These calculated values have been blurred a little, so none is exact

crystal, symmetry, case, functional, result
monoclinic hafnium oxide, P2_1/c, lithium interstitial defect complexed with hafnium-site yttrium, approximate HSE06, E_bind for (Y_Hf-Li_i)^• from Y_Hf^× + Li_i^• (> 0 is attractive) 0.21 eV
4H-silicon carbide, P6_3mc, silicon-site gallium complexed with carbon-site chlorine, approximate HSE06, E_bind for (Cl_C-Ga_Si)^• from Cl_C^•• + Ga_Si′ (> 0 is attractive) 1.7 eV